Rough figures, taken from calculations and perturbed at random

α-alumina (#167), F_O-Ga_Al associate by approximate HSE (remark: some electrons of Ga_Al(-2) may be the host's own) => binding energy Eb (Fermi level at the conduction band minimum, positive = bound) 1.05 eV